Estimated by a model fitted to DFT

Al2O3 (space group R-3c), -2 state of Se(i), corundum | ML-predicted HSE06 | kinetic barrier to long-range diffusion 1.83 eV
SiC, Cr_i^+3, 4H | surrogate r2SCAN | migration enthalpy 2.98 eV